Calculated results with some random noise added

According to approximate HSE06 hybrid DFT, the complex formed by an O substitutional on S and a Re substitutional on Mo in molybdenite (MoS2) (space group P6_3/mmc) (remark: the donor level of Re_Mo is probably too deep) has a binding energy (neutral defects, > 0 is attractive) of -0.23 eV. At the approximate HSE06 hybrid DFT level, the complex formed by a Ga substitutional on Sn and a Sb substitutional on Sn in rutile SnO2 (space group P4_2/mnm) shows a binding energy (Ga_Sn[−] + Sb_Sn[+] → (Ga_Sn-Sb_Sn)[0], > 0 is attractive) of 0.19 eV. According to approximate HSE06 hybrid DFT, Sr on Zr's site next to interstitial H in monoclinic ZrO2 (space group P21/c) (remark: the host may rearrange around Sr_Zr–H_i(+2); a lower state of Sr_Zr–H_i(+2) may be missing; the host may rearrange around Sr_Zr(0)) has a binding energy (Sr_Zr[0] + H_i[+] + h⁺ → (Sr_Zr-H_i)[2+], > 0 is attractive) of 0.4 eV. At the approximate HSE06 hybrid DFT level, the complex formed by C on the Si site and C on the Si site in β-SiC shows a binding energy (EF = Ev + Eg/2, > 0 is attractive) of 0.22 eV. At the approximate HSE06 hybrid DFT level, the complex formed by a S substitutional on O and an O vacancy in α-quartz SiO2 (space group P3_221) (remark: S_O–v_O(+2) has rearranged away from the named sites; S_O–v_O(+2) may not be converged) shows a binding energy (S_O[0] + V_O[2+] → (S_O-V_O)[2+], > 0 is attractive) of 1.41 eV. According to approximate HSE06 hybrid DFT, the complex formed by a Ge substitutional on Al and a S substitutional on N in AlN (aluminum nitride) has a binding energy (Ge_Al[−] + S_N[0] → (Ge_Al-S_N)[−], > 0 is attractive) of 1.26 eV. According to approximate HSE06 hybrid DFT, the complex formed by a Ti substitutional on Hf and Li at an interstitial site in monoclinic HfO2 (space group P2_1/c) has a binding energy (Ti_Hf[+] + Li_i[+] → (Ti_Hf-Li_i)[2+], > 0 is attractive) of 0.38 eV. At the approximate HSE06 hybrid DFT level, the complex formed by a Hf substitutional on Al and a La vacancy in rhombohedral LaAlO3 (remark: the host may rearrange around Hf_Al–v_La(0)) shows a binding energy (Hf_Al[+] + V_La[−] → (Hf_Al-V_La)[0], > 0 is attractive) of 0.81 eV. According to approximate HSE06 hybrid DFT, the complex formed by an Al substitutional on Si and a La substitutional on Hf in hafnon (HfSiO4) (remark: Al_Si–La_Hf can rearrange into a lower defect) has a binding energy (Al_Si[0] + La_Hf[+] → (Al_Si-La_Hf)[+], > 0 is attractive) of -0.12 eV. According to approximate HSE06 hybrid DFT, the complex formed by substitutional Ge and Ni at an interstitial site in Si (remark: Ge_Si–Ni_i(0) is lower with its parts further apart) has a binding energy (n-type limit, EF = Ec, > 0 is attractive) of -0.18 eV. According to approximate HSE06 hybrid DFT, the complex formed by a Zn substitutional on Al and a Zr substitutional on Al in sapphire (Al2O3) has a binding energy (neutral defects, > 0 is attractive) of 5.53 eV. According to approximate HSE06 hybrid DFT, Ga on Mg's site next to interstitial H in MgO (space group Fm-3m) has a binding energy (Ga_Mg[+] + H_i[+] → (Ga_Mg-H_i)[2+], > 0 is attractive) of -0.63 eV. According to approximate HSE06 hybrid DFT, the complex formed by an Ag substitutional on Zn and a Na substitutional on Zn in sphalerite (ZnS) has a binding energy (Ag_Zn[−] + Na_Zn[−] → (Ag_Zn-Na_Zn)[2−], > 0 is attractive) of -0.5 eV. At the approximate HSE06 hybrid DFT level, the complex formed by an Al substitutional on Ga and a Sn substitutional on Ga in InGaZnO4 (indium gallium zinc oxide) (space group P2/m) (atomically ordered alloy) shows a binding energy (neutral defects, > 0 is attractive) of 0.15 eV. According to approximate HSE06 hybrid DFT, the complex formed by a F substitutional on N and F at an interstitial site in GaN (gallium nitride) (remark: F_i can rearrange into a lower defect) has a binding energy (F_N[2+] + F_i[−] → (F_N-F_i)[+], > 0 is attractive) of 2.65 eV. At the approximate HSE06 hybrid DFT level, C on O's site next to C on O's site in bixbyite In2O3 (space group Ia-3) (remark: a level of C_O–C_O may be missing) shows a binding energy (C_O[2+] + C_O[2+] + 2 e⁻ → (C_O-C_O)[2+], > 0 is attractive) of 5.2 eV. At the approximate HSE06 hybrid DFT level, the complex formed by an Al substitutional on Zn and a Sn substitutional on Zn in ZnO (zinc oxide) shows a binding energy (neutral defects, > 0 is attractive) of -0.27 eV. According to approximate HSE06 hybrid DFT, the complex formed by a Mg substitutional on Sc and a Mg substitutional on Sc in cubic Sc2O3 (space group Ia-3) has a binding energy (EF = Ev + Eg/2, > 0 is attractive) of -0.48 eV. According to approximate HSE06 hybrid DFT, the complex formed by a Hf substitutional on La and a Zr substitutional on La in A-La2O3 has a binding energy (Fermi level at the host's own trapped hole's level, > 0 is attractive) of 0.16 eV. At the approximate HSE06 hybrid DFT level, the complex formed by an Al substitutional on Ga and an O vacancy in β-Ga2O3 (space group C2/m) shows a binding energy (neutral defects, > 0 is attractive) of -0.16 eV. According to approximate HSE06 hybrid DFT, the complex formed by a Mo substitutional on W and an O substitutional on S in 2H-WS2 has a binding energy (neutral defects, > 0 is attractive) of -0.15 eV. According to approximate HSE06 hybrid DFT, La on Hf's site next to a vacancy of O in HfZrO4 (space group Pc) (an ordered alloy) has a binding energy (La_Hf[−] + V_O[0] → (La_Hf-V_O)[−], > 0 is attractive) of 0.62 eV. According to approximate HSE06 hybrid DFT, the complex formed by a N substitutional on O and H at an interstitial site in α-quartz GeO2 (space group P3_121) has a binding energy (N_O[0] + H_i[+] → (N_O-H_i)[+], > 0 is attractive) of 0.89 eV. At the approximate HSE06 hybrid DFT level, the complex formed by a Be substitutional on B and a N vacancy in BN (space group F-43m) (remark: v_N can rearrange into a lower defect) shows a binding energy (p-type limit, EF = Ev, > 0 is attractive) of 2.66 eV. According to approximate HSE06 hybrid DFT, the complex formed by a Cl substitutional on Se and an O substitutional on Se in 2H-WSe2 (space group P6_3/mmc) has a binding energy (neutral defects, > 0 is attractive) of 0.43 eV. According to approximate HSE06 hybrid DFT, the complex formed by substitutional B and the vacancy in diamond (C) has a binding energy (neutral defects, > 0 is attractive) of 2.74 eV. At the approximate HSE06 hybrid DFT level, the complex formed by substitutional B and substitutional P in Ge shows a binding energy (B_Ge[−] + P_Ge[+] → (B_Ge-P_Ge)[0], > 0 is attractive) of 0.2 eV. According to approximate HSE06 hybrid DFT, the complex formed by a S substitutional on P and a Zn substitutional on In in InP (indium phosphide) has a binding energy (S_P[+] + Zn_In[−] → (S_P-Zn_In)[0], > 0 is attractive) of 1 eV. At the approximate HSE06 hybrid DFT level, the complex formed by a B substitutional on Si and H at an interstitial site in sinoite (Si2N2O) shows a binding energy (p-type limit, EF = Ev, > 0 is attractive) of 0.03 eV. At the approximate HSE06 hybrid DFT level, the complex formed by a K substitutional on Sn and an O vacancy in alpha-SnO (space group P4/nmm) shows a binding energy (p-type limit, EF = Ev, > 0 is attractive) of 0.68 eV. According to approximate HSE06 hybrid DFT, the complex formed by a C substitutional on Si and a Mg substitutional on Si in beta-Si3N4 (space group P6_3/m) has a binding energy (C_Si[0] + Mg_Si[−] → (C_Si-Mg_Si)[−], > 0 is attractive) of 1.62 eV.